Learned estimates of DFT results for possibly hypothetical materials (not first-principles results):

At the ML-r²SCAN+rVV10 level, amorphous Si0.84La0.16OxNy (N/(N+O) = 0.89) (remark: a learned potential made the glass) shows a density of 3.75 g/cm³.

According to ML-r²SCAN+rVV10, amorphous Ge20S46Se7Te27 (remark: a learned potential made the glass) has a density of 3.75 g/cm³.

According to ML-r²SCAN+rVV10, amorphous Zn73W27 oxide (remark: a learned potential made the glass) has a density of 6.02 g/cm³.

According to ML-r²SCAN+rVV10, amorphous Sn0.53Si0.3In0.17O1.915 (remark: a learned potential made the glass) has a density of 5.32 g/cm³.